Surrogate-model predictions

crystal, theory, remark, result
P4/mbm Nb3Si2(100) on C2/m Ta2Te3(20-1), ML-estimated r²SCAN+rVV10, -, work of interfacial separation 1.64 J/m2
Sr (0001) [P63/mmc] covered by LaMg3 (100) [Fm-3m], ML-estimated r²SCAN+rVV10, -, work of interfacial separation 1.13 J/m2
NdB3O6 (10-1) [C2/c] covered by Ta2B (001) [I4/mcm], ML-estimated r²SCAN+rVV10, this method failed a lab check: work of separation, work of interfacial separation 1.81 J/m2
P63mc MoN(10-10) on Cmme Pb2OClF(010), ML-estimated r²SCAN+rVV10, this method failed a lab check: work of separation, work of interfacial separation 1.07 J/m2
Ba2HfS4 (001) [I4/mmm] covered by BaS3 (001) [P-421m], ML-estimated r²SCAN+rVV10, -, work of interfacial separation 0.36 J/m2
Ti (0001) bonded to Si-terminated Ti3SiC2 (0001) (312 MAX type), ML-estimated r²SCAN+rVV10, "this method has passed no lab check, and failed one on pairs that react", work of separation (WoS) 4.74 J/m2
TiAl3 (112) [I4/mmm] covered by TiRu (110) [Pm-3m], ML-estimated r²SCAN+rVV10, -, work of interfacial separation 4.33 J/m2
P63/mmc NiAs(10-10) on F-43m GaAs(110), ML-estimated r²SCAN+rVV10, this method failed a lab check: work of separation, work of interfacial separation 0.8 J/m2
AgAlSe2 (110) [I-42d] covered by Ir (111) [Fm-3m], ML-estimated r²SCAN+rVV10, this method failed a lab check: work of separation, work of interfacial separation 1.96 J/m2
ZnPtF6 (01-12) [R-3] covered by ZnSb2O6 (101) [P42/mnm], ML-estimated r²SCAN+rVV10, -, work of interfacial separation 1.01 J/m2
Cmcm HfSi2(021) on Pm-3m FeCo(110), ML-estimated r²SCAN+rVV10, -, work of interfacial separation 3.92 J/m2
RuO2 (101) [P42/mnm] covered by Cu (100) [Fm-3m], ML-estimated r²SCAN+rVV10, -, work of interfacial separation 1.95 J/m2
TaN (100) [Fm-3m] covered by Y5Ge3 (10-10) [P63/mcm], ML-estimated r²SCAN+rVV10, -, work of interfacial separation 2.1 J/m2
P-6m2 MoC(10-10) on Pm-3m RbAu(110), ML-estimated r²SCAN+rVV10, this method failed a lab check: work of separation, work of interfacial separation 1.38 J/m2
LaRu2 (111) [Fd-3m] covered by LaBi (100) [Fm-3m], ML-estimated r²SCAN+rVV10, -, work of interfacial separation 1.41 J/m2
Hf2S (0001) [P63/mmc] covered by PrB6 (111) [Pm-3m], ML-estimated r²SCAN+rVV10, -, work of interfacial separation 3.52 J/m2